Estimated by a model fitted to DFT

Lu substituting for Al adjacent to Ba occupying one Al site in wurtzite AlN was studied in ML-predicted HSE06 (remark: shallow levels aren't counted), where its transition level above valence band (+2/+1) equals 0.11 eV.
A single Li atom replacing Sr adjacent to one Na atom in place of a host Sr atom in tetragonal SrTiO3 was studied in surrogate HSE06 (remark: shallow levels aren't counted), where its 0/-2 level relative to the VBM equals 0.46 eV.
Iodine in place of one oxygen atom paired with substitutional lanthanum on the hafnium sublattice in monoclinic HfO2 was studied in ML-estimated HSE06 (remark: shallow levels aren't counted), where its thermodynamic +4/+2 level above the valence band equals 0.73 eV.
Within ML-estimated HSE06, I on O's site next to La on Zr's site in monoclinic ZrO2 is found to have a binding energy for I_O(+3) + La_Zr(+1) → I_O–La_Zr(+4) of 1.06 eV.
Within ML-predicted HSE06, the Nb_In-Y_Ga complex in crystalline InGaZnO4, with Ga and Zn ordered in rows is found to have a binding energy (positive if they attract) (Fermi level at mid-gap) of 0.17 eV.
Lanthanum substituting for titanium paired with a phosphorus atom occupying a titanium site in anatase TiO2 was studied in ML-estimated HSE06 (remark: shallow levels aren't counted), where its charge transition level (+2/+1) below the conduction band minimum equals 2.75 eV.
Within estimated r2SCAN, the 0 state of the interstitial Sn atom in AlAs (zinc-blende) is found to have an energy barrier for diffusion (excluding formation) of 1.03 eV.
Within ML-estimated HSE06, a single C atom replacing Zr as a nearest neighbour of the Ca-on-Zr substitution in Hf0.5Zr0.5O2 in hafnia's polar orthorhombic form, with Hf and Zr in alternate (001) planes is found to have a Fermi-level-dependent binding energy at the conduction band's bottom of -0.63 eV.
Within estimated HSE06, Be on Si's site next to Pt on Si's site in 3C-SiC (remark: shallow levels aren't counted) is found to have a ε(0/-1) − E_V of 0.87 eV.
Within ML-HSE06, the 1NN complex of the Cl interstitial with a single Mn interstitial in diamond cubic Si is found to have a binding energy of the 0 complex of 1.31 eV.
Cl on O's site next to Hf on Ce's site in fluorite CeO2 was studied in ML-estimated HSE06, where its Fermi-level-dependent binding energy at mid-gap equals 0.56 eV.
Mobile interstitial Sn in charge state 0 in GaSb (zinc-blende) was studied in ML-estimated r2SCAN, where its migration barrier equals 0.73 eV.